Approximate values: calculated results with some random noise added.

In this work, the binding energy (positive if they attract) (between neutral defects) for the F_O–Vac_Sr complex in antiferrodistortive SrTiO3 (remark: sensitive to the host's soft mode; the perfect host can distort, which the reference lacks; the host may rearrange around v_Sr(0)) at the approximate HSE06 level is about 2.18 eV.
If approximate HSE06 is used for the Cl_C–Sc_Si complex in 4H-SiC (P63mc, no. 186), the resulting binding energy (positive if they attract) (between neutral defects) is 3.5 eV.
Our approximate HSE06 estimate of the binding energy (positive if they attract) (between neutral defects) for the B_Si–N_Si complex in Si is 1.24 eV.
In this work, the binding energy (positive if they attract) (between neutral defects) for La on Al's site next to Ti on Al's site in alpha-Al2O3 (R-3c) at the approximate HSE06 level is 0.7 eV.
Here the binding energy (positive if they attract) (between neutral defects) for the S_C–F_i complex in 4H-SiC (P63mc, no. 186) is given by approximate HSE06 as 3.72 eV.
As for the Vac_O–Vac_O complex in MgO, the binding energy (positive if they attract) (between neutral defects) with approximate HSE06 comes out at 0.90 eV.
Based on approximate HSE06, the binding energy (positive if they attract) (between neutral defects) for the Y_Ge–H_i complex in α-quartz GeO2 (P3121, no. 152) (remark: Y_Ge can rearrange into a lower defect) is estimated at 4.58 eV.
Density functional theory with approximate HSE06 puts the binding energy (positive if they attract) (between neutral defects) for the S_Si–S_Si complex in Si at 2.68 eV.
With the approximate HSE06 functional, the binding energy (positive if they attract) (between neutral defects) for the Zr_Hf–Cu_i complex in baddeleyite-type HfO2 works out to -0.09 eV.
Our approximate HSE06 estimate of the binding energy (positive if they attract) (between neutral defects) for the La_Hf–Sr_Hf complex in polar orthorhombic HfO2 (Pca21, no. 29) (remark: the host may rearrange around La_Hf–Sr_Hf(0)) is about -0.23 eV.
